{"compound": "Tl2Co2RhS2", "space_group": "Cmc21", "system": "neutral Rh vacancy, Rh-rich", "method": "ML-r²SCAN", "ΔM_tot [μ_B]": 0.09}
{"compound": "FeB-type ZrGe", "system": "neutral Zr vacancy, Zr-rich", "method": "ML-r²SCAN", "ΔM_tot [μ_B]": 0.00}
{"compound": "Cd8Te7Se", "space_group": "F-43m", "system": "neutral Cd vacancy, Cd-rich", "method": "ML-r2SCAN+rVV10", "ΔM_tot [μ_B]": 0.00}
{"compound": "In4B6O15", "space_group": "R3", "system": "neutral In vacancy, In-rich", "method": "ML-r²SCAN", "ΔM_tot [μ_B]": 1.36}
{"compound": "Sc4TiO8", "space_group": "C2/m", "system": "neutral Ti vacancy, Ti-rich", "method": "ML-r²SCAN", "ΔM_tot [μ_B]": 1.81}
{"compound": "Tl4Te3", "space_group": "Pnnm", "system": "neutral Te vacancy, Te-rich", "method": "ML-r2SCAN+rVV10", "ΔM_tot [μ_B]": 0.00}
{"compound": "Al3Zn2TeAsSe4", "space_group": "R3m", "system": "neutral Al vacancy, Al-rich", "method": "ML-r²SCAN", "ΔM_tot [μ_B]": 0.96}
{"compound": "MgV2O5", "space_group": "Cmcm", "system": "neutral O vacancy, O-rich", "method": "ML-r2SCAN+U", "ΔM_tot [μ_B]": 0.33}
{"compound": "ScGaO2", "space_group": "P-3", "system": "neutral O vacancy, O-rich", "method": "ML-r²SCAN", "ΔM_tot [μ_B]": 0.01}
{"compound": "Ca2ZnAs3", "space_group": "P6/mmm", "system": "neutral Zn vacancy, Zn-rich", "method": "ML-r²SCAN", "ΔM_tot [μ_B]": -0.01}
{"compound": "Po2Se3Te", "space_group": "P3m1", "system": "neutral Po vacancy, Po-rich", "method": "ML-r2SCAN+rVV10", "ΔM_tot [μ_B]": 0.01}
{"compound": "CdMg2S3", "space_group": "Fdd2", "system": "neutral Cd vacancy, Cd-rich", "method": "ML-r²SCAN", "ΔM_tot [μ_B]": 0.06}